A machine-learned model estimated all of the following values to approximate the stated functional; they are not calculations or measurements. Some random noise has been added.

[ML-estimated r2SCAN+rVV10] The work of separation (relaxed separated slabs minus the joined interface, per unit area, with the impurity on its preferred side) for MoSi-ended Mo3Si(001) (A15 structure) covered first with F impurities at 7.4e14 cm⁻² and then with Cu(111) (remark: this method has passed no lab check, and failed one on pairs that react) is 1.0 J/m².
The predicted relaxed interfacial work of separation for a layer of Rh(111) on a substrate of LiNbO3(11-20) (lithium niobate structure) with B at a coverage of 0.16 ML sandwiched between them (remark: not checked against measurements), using ML-estimated r2SCAN, is 0.7 J/m2.
Method: ML-estimated r2SCAN+rVV10; property: work of separation (relaxed, with the impurity staying on whichever surface gives the lower energy); structure: the Cu(111)/rock salt-type LiF(110) boundary decorated with 9.9 atoms/nm² of C (remark: this method failed a lab check: a work of adhesion's change between two substrates); value: 0.5 J/m2.
The value we adopt for the ML-estimated r2SCAN work of separation (relaxed, with the impurity staying on whichever surface gives the lower energy) of ZrO2(110) (polar orthorhombic hafnia structure) covered first with 0.19 ML of Zr and then with Pd(001) (remark: not checked against measurements) is 1.7 J/m².
The ML-estimated r2SCAN+rVV10 functional places the relaxed work of separation for the Rh(111)/rutile-type IrO2(101) boundary decorated with H at a dose of 7.1e14 cm^-2 (remark: this method has passed no lab check, and failed one on pairs that react) at about 2.33 J/m².
Note on the Ni(111)/Ta-ended TaN(0001) (ε-TaN structure) boundary decorated with a sheet density of 8.6e14 F atoms per cm² (remark: not checked against measurements): relaxed interfacial work of separation with ML-estimated r2SCAN is about 0.6 J/m².
